| Crystal | Symmetry | Case | Theory | Remark | Result |
|---|---|---|---|---|---|
| Tl3Cu/amorphous ZrO2 | - | - | ML-r2SCAN | a learned potential made the glass | unrelaxed work of separation 0.3 J/m^2 |
| Zr2Cr4Zn3C3 | C2/c | - | ML-r2SCAN | - | plasma energy 1.3 eV |
| In0.5625Al0.125Ga0.3125P–Al0.3125Ga0.6875As0.1875P0.8125 heterointerface grown on GaAs(001) | - | - | ML-HSE06 + spin-orbit coupling | this method failed a lab check | conduction band offset (Al0.3125Ga0.6875As0.1875P0.8125 relative to In0.5625Al0.125Ga0.3125P) -0.1 eV |
| Al0.375Ga0.625As0.4375P0.5625/In0.375Ga0.625As on In0.125Ga0.875As(001) | - | - | ML-HSE06 + spin-orbit coupling | this method failed a lab check | valence band offset (Al0.375Ga0.625As0.4375P0.5625 relative to In0.375Ga0.625As) -0.4 eV |
| chalcopyrite BeGeP2 | - | - | ML-HSE06 | - | predicted band gap 1.6 eV |
| strontium magnesium tetrafluoride | C2/c, no. 15 | - | ML-r2SCAN | - | m_h* 9 mₑ |
| ScGa on ZnSe(001) | - | - | ML-r2SCAN with HSE06 band edges | this method failed a lab check | n-type barrier height 0.8 eV |
| Sr3SnOSe4(010) surface | Pca2_1, no. 29 | from the bulk band edges | ML-HSE06 | - | ionization potential 5.0 eV |